Rough figures, taken from calculations and perturbed at random

SiC, vacancy-assisted Sn on Si sites (with V_Si), q = -1, 3C, unpaired electrons: 1 by approximate r2SCAN (remark: The final single points moved r2SCAN's barrier by -0.13 eV, so it depends on the k-points, or on which electronic state a run finds; At the lowest form or the saddle a carrier is only weakly bound, and spreads over much of the supercell) => diffusion barrier (in all three dimensions) 3.95 eV
GaAs [F-43m], Zn migration by the interstitial mechanism, zinc-blende, charge 0 by approximate r2SCAN => migration energy (in all three dimensions) 0.88 eV
GeO2 [P3121], La_int^+3, α-quartz by approximate r2SCAN => long-range migration barrier (along [0 0 1]) 0.99 eV
BN, -3 state of the La_B-V_B pair, zinc-blende by approximate HSE06 => energy barrier for diffusion (excluding formation) (in all three dimensions) 5.05 eV
zinc-blende InP, N(i) [0], unpaired electrons: 1 by approximate r2SCAN (remark: In r2SCAN, at the highest saddle, a mostly filled level lies 0.20 eV above the host's conduction edge, so with that method's gap the defect may not hold this charge there) => rate-limiting migration barrier (in all three dimensions) 1.24 eV